Surrogate-model predictions

Compound  Theory  Interfacial work of separation [J/m2]
Fm-3m La(100) on Pm-3n W(110)  ML-predicted r2SCAN+rVV10  3.3